These calculated values have been blurred a little, so none is exact

{"compound": "polar orthorhombic HfO2", "system": "C_O-F_O pair", "method": "approximate HSE06", "+2/+1 thermodynamic level (from VBM) [eV]": 2.96}